Surrogate-model predictions

Pnnm NiSb₂ (010) deposited on R3̄m NaTmS₂ (0001) / estimated r²SCAN+rVV10 (remark: this method failed a lab check: work of separation) / work of separation W_sep 0.38 J m-2
I4/mmm ZrAl₃ (001) deposited on C2/m CuAl (101̄) / estimated r²SCAN+rVV10 / work of separation W_sep 2.66 J m-2
Fm3̄m BaO (100) deposited on P4₂/nmc HfO₂ (001) / estimated r²SCAN+rVV10 / work of separation W_sep 0.45 J m-2
Pm3̄n Mo₃Ga (110) deposited on P6₃/mmc RhTe (101̄0) / estimated r²SCAN+rVV10 / work of separation W_sep 3.08 J m-2
Cmcm YSi (010) deposited on R3c Ag₃AsSe₃ (112̄0) / estimated r²SCAN+rVV10 (remark: this method failed a lab check: work of separation) / work of separation W_sep 1.88 J m-2
Pm3̄m NdZn (110) deposited on Fm3̄m Pd (111) / estimated r²SCAN+rVV10 / work of separation W_sep 3.81 J m-2
Pmn2₁ WTe₂ (001) deposited on Cmcm CaSO₄ (001) / estimated r²SCAN+rVV10 (remark: this method failed a lab check: work of separation) / work of separation W_sep 0.23 J m-2
Fddd TiSi₂ (010) deposited on P6₃/mmc Ti₃AlC₂ (0001) / estimated r²SCAN+rVV10 / work of separation W_sep 3.78 J m-2